| Compound | Symmetry | Case | Functional | Remark | (0/1-) level relative to the valence band maximum [eV] |
|---|---|---|---|---|---|
| Ba2InO3F | P4/nmm | Mg on In's site | ML-r2SCAN with HSE06 band edges | further charges may be stable | 0.68 |
| AgSiTe$_{2}$ | No. 7 | silver self-interstitial ($\mathrm{Ag_{i}}$) | ML-HSE | further charges may be stable | 1.45 |
| Cu2ZnSnSe3S | Cm | Cu vacancy | ML-HSE | further charges may be stable | 0.05 |
| MgZn$_{4}$S$_{5}$ | No. 156 | vacant zinc site ($\mathrm{Va_{Zn}}$) | ML-HSE | further charges may be stable | 0.91 |
| AlWO4 | C2/m | N on O's site | ML-r2SCAN with HSE06 band edges | further charges may be stable | 1.48 |
| Dy3AgGeSe7 | P63 | Al on Ge's site | ML-r2SCAN with HSE06 band edges | further charges may be stable; 4f levels left out | 0.13 |
| MgCdO$_{2}$ | No. 8 | lithium substitutional on cadmium ($\mathrm{Li_{Cd}}$) | ML-r2SCAN with HSE06 band edges | further charges may be stable | 0.98 |
| Rb$_{2}$GeS$_{3}$ | No. 2 | vacant rubidium site ($\mathrm{Va_{Rb}}$) | ML-r2SCAN+rVV10 with HSE06 band edges | further charges may be stable | 1.13 |
| MgAl$_{4}$SiP$_{6}$ | No. 21 | scandium substitutional on aluminum ($\mathrm{Sc_{Al}}$) | ML-HSE | further charges may be stable | 2.44 |
| Mg3Te2Se | Cc | N on Te's site | ML-r2SCAN+rVV10 with HSE06 band edges | further charges may be stable | 0.50 |
| iron diselenide | No. 58 | bromine substitutional on selenium ($\mathrm{Br_{Se}}$) | ML-HSE | further charges may be stable | 1.39 |
| MgZn2O3 | Imm2 | Li on Mg's site | ML-r2SCAN with HSE06 band edges | further charges may be stable | 0.87 |